Surrogate-model predictions

* baddeleyite-type HfO2, Ag replacing a Hf atom next to an extra, interstitial Fe atom: estimated HSE06 charge-conserving binding energy for Ag_Hf(-1) + Fe_i(+3) → Ag_Hf–Fe_i(+2) 2.02 eV